# Neural-network predictions for materials that may not exist (not first-principles results)

amorphous SiO2/HfO2 gate stack with 3.6×10¹⁴ cations/cm² in its ZrO_x dipole layer
functional: ML-r2SCAN meta-GGA
remark: a learned potential made the glass; this method failed a lab check; the HfO2 is largely crystalline
threshold shift: -0.091 V

SiAs2O7 (space group P2_1, no. 4)
functional: an ML model of an optimally tuned hybrid with spin-orbit coupling
estimated band gap: 7.17 eV

YNi2Si (space group R-3m, no. 166)
functional: ML-r2SCAN meta-GGA
phonon-limited resistivity at 300 K: 13.0 μΩ cm

junction between Si0.1875Ge0.78125Sn0.03125 and Ge0.40625Si0.59375 grown on Si(001)
functional: ML-HSE06+SOC
remark: this method failed a lab check
hole barrier from the first layer into the second: 0.50 eV

SrSiO3(10-1) (C2/c)/In(001) (I4/mmm) interface, fit 4
functional: ML-r2SCAN+rVV10
remark: this method failed a lab check
work of separation: 0.53 J/m²

amorphous GaTaOxNy (Ga:Ta = 60:40, O:N = 61:39)
functional: ML-r2SCAN meta-GGA
remark: a learned potential made the glass
estimated gap with tail states: 2.64 eV

SnGe2Os3O12 (space group Pca2_1, no. 29)
functional: ML-r2SCAN+D4
static permittivity: 19.0

1L WSe2 with an Y0.6Ca0.4O1.3 overlayer
functional: ML-r2SCAN with hybrid band edges
remark: a learned potential made the glass; this method failed a lab check
electron barrier: 2.73 eV

ZrOS(110) (P2_13)/SnF4(001) (I4/mmm) heterostructure
functional: ML-r2SCAN+rVV10 with HSE06 band edges
valence offset (film less substrate): 4.70 eV

caesium calcium fluoride (CsCaF3) (space group Pnma, no. 62), (210) facet
functional: ML-r2SCAN+rVV10
surface energy: 0.58 J/m2

elemental tin (Sn) (space group I4_1/amd, no. 141), dilute limit of Ba doping
functional: ML-r2SCAN meta-GGA
heat of solution from its element: -1.16 eV

LuZr30C31 (space group R-3, no. 148)
functional: ML-DFT (PBEsol)
estimated band gap: 0.00 eV